Estimated by a model fitted to DFT

We ran ML-predicted hybrid DFT (HSE06) on an iodine-for-oxygen substitution paired with a sulfur-for-oxygen substitution in baddeleyite-type HfO2 (remark: shallow levels aren't counted) and found that its trap depth E_c − E_t (3+/1+) is 3.63 eV.
When a scandium-for-aluminum substitution paired with a selenium-for-oxygen substitution in α-Al2O3 is calculated with surrogate hybrid DFT (HSE06) (remark: shallow levels aren't counted), the trap depth E_c − E_t (4+/3+) is 7.8 eV.
We ran ML-predicted hybrid DFT (HSE06) on a substitutional phosphorus dopant paired with hydrogen in an interstitial position in cubic diamond (C) (remark: shallow levels aren't counted) and found that its trap depth E_c − E_t (2+/1+) is 4.77 eV.
We ran surrogate hybrid DFT (HSE06) on a boron-for-carbon substitution paired with a nitrogen-for-silicon substitution in 4H-SiC in P63mc, hexagonal (remark: shallow levels aren't counted) and found that its trap depth E_c − E_t (0/1−) is 0.43 eV.
We ran ML-predicted hybrid DFT (HSE06) on a beryllium-for-silicon substitution paired with a bromine-for-nitrogen substitution in beta-Si3N4 (remark: shallow levels aren't counted) and found that its trap depth E_c − E_t (0/2−) is 1.17 eV.
When a strontium-for-zirconium substitution paired with a tantalum-for-zirconium substitution in monoclinic ZrO2 is calculated with ML-predicted hybrid DFT (HSE06) (remark: shallow levels aren't counted), the trap depth E_c − E_t (1−/2−) is 0.26 eV.
We ran ML-hybrid DFT (HSE06) on interstitial Cu next to interstitial N in zinc-blende SiGe in F-43m (an ordered alloy) (remark: shallow levels aren't counted) and found that its trap depth E_c − E_t (1+/0) is 1.04 eV.
We ran surrogate hybrid DFT (HSE06) on a tantalum-for-boron substitution paired with a tungsten-for-boron substitution in B1 N1 in F-43m, cubic (remark: shallow levels aren't counted) and found that its trap depth E_c − E_t (3+/2+) is 3.66 eV.